Compound & Theory & Remark & Unrelaxed work of adhesion [J/m2] \\
\hline
SbZr on an amorphous Al$_2$O$_3$ substrate & ML-r2SCAN & a learned potential made the glass & 0.89 \\